Rough figures, taken from calculations and perturbed at random

| compound | space group | system | method | remark | result |
|---|---|---|---|---|---|
| alpha-quartz SiO2 | P3221, no. 154 | missing oxygen atom adjacent to an arsenic-for-silicon substitution (VO–AsSi) | approximate HSE06 | the host may rearrange around As_Si–v_O(+2); As_Si–v_O(+2) may not be converged | binding energy (p-type limit, E_F = E_v, positive means attraction) -1.71 eV |
| cubic Y2O3 | - | missing yttrium atom adjacent to a hafnium-for-yttrium substitution (VY–HfY) | approximate HSE06 | the host may rearrange around Hf_Y–v_Y(+2); the host may rearrange around v_Y(+2); a lower state of v_Y(+2) may be missing | binding energy (Fermi level at the host's own trapped hole's level, positive means attraction) 0.01 eV |
| diamond-cubic C | - | interstitial helium diffusion, q = 0 | approximate r2SCAN | - | 3D migration barrier 1.73 eV |
| zinc-blende SiGe | F-43m | B on Ge's site next to a vacancy of Si, an ordered alloy | approximate HSE06 | - | trap level E_t − E_v (0/−) 0.38 eV |
| alpha-Ge | - | interstitial lithium atom adjacent to a tin substitutional (Li_{i}–Sn_{Ge}) | approximate HSE06 | - | binding energy (n-type limit, E_F = E_c, positive means attraction) 0.03 eV |
| diamond cubic Si | Fd-3m, no. 227 | antimony substitutional adjacent to a phosphorus substitutional (SbSi–PSi) | approximate HSE06 | - | trap level E_t − E_v (+/0) 0.67 eV |
| monoclinic ZrO2 | - | nitrogen-for-oxygen substitution adjacent to a lanthanum-for-zirconium substitution (NO–LaZr) | approximate HSE06 | - | binding energy ((La_{Zr}–N_{O})^0 formed from La_{Zr}^- + N_{O}^+, positive means attraction) 0.27 eV |
| wurtzite GaN | P63mc, no. 186 | iron-for-gallium substitution adjacent to a boron-for-gallium substitution (FeGa–BGa) | approximate HSE06 | - | binding energy (p-type limit, E_F = E_v, positive means attraction) 0.05 eV |
| wurtzite AlN | P63mc, no. 186 | carbon-for-nitrogen substitution adjacent to a beryllium-for-aluminum substitution (CN–BeAl) | approximate HSE06 | - | binding energy ((Be_{Al}–C_{N})^0 formed from Be_{Al}^0 + C_{N}^0, positive means attraction) 1.3 eV |
| α-Al2O3 | - | zinc-for-aluminum substitution adjacent to an yttrium-for-aluminum substitution (ZnAl–YAl) | approximate HSE06 | - | trap level E_t − E_v (+/0) 1.01 eV |
| bixbyite Sc2O3 | - | interstitial gallium diffusion, q = +3 | approximate r2SCAN | - | 3D migration barrier 1.29 eV |
| periclase (MgO) | - | interstitial hydrogen atom adjacent to a missing magnesium atom (H_{i}–V_{Mg}) | approximate HSE06 | - | binding energy (neutral pair from neutral constituents, positive means attraction) 7 eV |